# A fitted model's guesses for real and hypothetical materials (not calculations)

* CaMn2N3 (P2/c, no. 13), (110) surface plane: ML-r²SCAN VBM depth below vacuum 3.01 eV
* La2Si2OsRu (Cm), Os migration by the vacancy mechanism, path: the easiest: ML-r2SCAN on a learned potential's paths diffusion barrier 2.77 eV
* Na2AgP (Cmcm): ML-r2SCAN+rVV10 (remark: without LO-TO splitting) ω_max(Γ) 317 cm⁻¹
* bcc tantalum metal, dilute Ba solute: ML-r²SCAN solution energy E_sol (elemental solute reference) 5.01 eV
* Sr3Th3Ir2Os2O18 (R3, no. 146): ML-r²SCAN bulk modulus 148 GPa
* SrMn4O8 (C2/m, no. 12), T/K = 300: ML-r2SCAN+U kL (no isotope scattering) 10.3 W m⁻¹ K⁻¹
* Ga4CuO7 (Pmn2_1, no. 31), Ga on the Cu site: ML-DD-RSH-CAM (remark: further charges may be stable) (0/-) defect level above the top of the valence band 5.41 eV
* Nb7PtB8 (Pmmm, no. 47): ML-r²SCAN shear modulus G 182 GPa
* a-Si0.48Zr0.45Ca0.07O1.93: ML-r2SCAN with HSE06's shift (remark: a learned potential made the glass; this method failed a lab check) predicted Tauc gap energy ET 5.62 eV
* Sb8Se3O9 (P-1, no. 2): ML-G0W0 with spin-orbit coupling predicted electronic band gap 2.31 eV
* Rb2BaMo2O8 (P21/c): ML-r²SCAN shear modulus G 12.8 GPa
* Sr3BCNCl2 (Pnma, no. 62): ML-HSE06 predicted electronic band gap 2.79 eV
* YCl2F (C2/c): ML-r²SCAN optical dielectric constant 3.04
* B1 LiF(100)/chalcopyrite CuBS2(101) heterojunction: ML-r2SCAN+rVV10 with HSE06 band edges VBO (LiF relative to CuBS2) -4.84 eV
* AlGaAs2(001)–WGe2 interface: ML-r²SCAN interface energy 1.37 J/m²
* amorphous La53Nb21Si14Bi12 oxide: ML-r2SCAN+rVV10 (remark: a learned potential made the glass) modulus of elasticity 74 GPa